Crystal & Symmetry & Case & Method & Remark & Result \\
\hline
Ag2Al2SeS3 & C2 & Si on Al's site, in the growth that favours it most & ML-r2SCAN with HSE06 band edges & further charges may be stable & formation energy ΔE_f with the Fermi level at the center of the bandgap 0.6 eV \\
Au3Sn2Zn4Sr6Ba12 & P3m1 & - & ML-DFT-r2SCAN & - & plasma frequency 1.2 eV \\